Task: estimate the ML-r2SCAN result for orthorhombic CoCu3Ni2Pt11 (space group Fmmm, orthorhombic).
Answer: electron-phonon resistivity at 300 K 10.7 micro-ohm cm

Task: estimate the ML-r2SCAN result for trigonal Sc12TiAs7S4 (space group P-3m1, trigonal).
Answer: electron-phonon resistivity at 300 K 55 micro-ohm cm

Task: estimate the ML-r2SCAN result for orthorhombic La2Pt3Si5 (space group Ibam, orthorhombic).
Answer: electron-phonon resistivity at 300 K 41.7 micro-ohm cm

Q: What does ML-r2SCAN give for SbSc6N4 (space group I4/mmm)?
A: The electron-phonon resistivity at 300 K is 33.7 micro-ohm cm.

Task: estimate the ML-PBEsol with spin–orbit coupling result for tetragonal TaTi4Pd2S10 (space group P4/nmm, tetragonal).
Answer: electron-phonon resistivity at 300 K 130 micro-ohm cm

Task: estimate the ML-r2SCAN result for orthorhombic YCuSi (space group Pnma, orthorhombic).
Answer: electron-phonon resistivity at 300 K 54 micro-ohm cm

Q: What does ML-PBEsol give for monoclinic Zn5Ir2 (space group C2/m, monoclinic)?
A: The electron-phonon resistivity at 300 K is 18.8 micro-ohm cm.

Task: estimate the ML-PBEsol result for monoclinic Ta2Nb4N5 (space group C2/m, monoclinic).
Answer: electron-phonon resistivity at 300 K 40.7 micro-ohm cm

Task: estimate the ML-PBEsol result for orthorhombic SmCo2In (space group Pmma, orthorhombic).
Answer: electron-phonon resistivity at 300 K 67 micro-ohm cm

Q: What does ML-PBEsol with spin–orbit coupling give for rhombohedral Zr2AlCo4 (space group R3c, rhombohedral)?
A: The electron-phonon resistivity at 300 K is 110 micro-ohm cm.

Task: estimate the ML-r2SCAN result for hexagonal Mn3Ir4Ga (space group P-6m2, hexagonal).
Answer: electron-phonon resistivity at 300 K 36.1 micro-ohm cm

Q: What does ML-PBEsol with spin–orbit coupling give for tetragonal LaPt3Al2 (space group P4mm, tetragonal)?
A: The electron-phonon resistivity at 300 K is 20.5 micro-ohm cm.

Task: estimate the ML-r2SCAN result for VWMoCr (space group F-43m).
Answer: electron-phonon resistivity at 300 K 6.8 micro-ohm cm

Q: What does ML-PBEsol give for tetragonal Pd6CuBi (space group P4/mmm, tetragonal)?
A: The electron-phonon resistivity at 300 K is 25.0 micro-ohm cm.

Q: What does ML-r2SCAN give for orthorhombic YCr2C2 (space group Fddd, orthorhombic)?
A: The electron-phonon resistivity at 300 K is 76 micro-ohm cm.

Task: estimate the ML-r2SCAN result for hexagonal CaGa2 (space group P6/mmm, hexagonal).
Answer: electron-phonon resistivity at 300 K 23.8 micro-ohm cm

Task: estimate the ML-PBEsol with spin–orbit coupling result for orthorhombic YTaTiSi2N2 (space group Amm2, orthorhombic).
Answer: electron-phonon resistivity at 300 K 37.3 micro-ohm cm

Task: estimate the ML-r2SCAN result for Ba4Na3Ca2Zn6Pd10 (space group Amm2).
Answer: electron-phonon resistivity at 300 K 29.6 micro-ohm cm

Q: What does ML-PBEsol give for cubic TaMnNb8Ru4 (space group Fm-3m, cubic)?
A: The electron-phonon resistivity at 300 K is 28.2 micro-ohm cm.

Task: estimate the ML-PBEsol result for orthorhombic Ca3Ga3Ge2 (space group Cmcm, orthorhombic).
Answer: electron-phonon resistivity at 300 K 59 micro-ohm cm

Task: estimate the ML-r2SCAN result for La2PdGa4Ge2 (space group I4/mmm).
Answer: electron-phonon resistivity at 300 K 50 micro-ohm cm

Task: estimate the ML-r2SCAN result for monoclinic Lu2TiN3 (space group C2/m, monoclinic).
Answer: electron-phonon resistivity at 300 K 24.3 micro-ohm cm

Q: What does ML-r2SCAN give for trigonal MgRh2Sn2 (space group P-3m1, trigonal)?
A: The electron-phonon resistivity at 300 K is 12.9 micro-ohm cm.

Q: What does ML-PBEsol give for hexagonal VFeGe (space group P-62m, hexagonal)?
A: The electron-phonon resistivity at 300 K is 178 micro-ohm cm.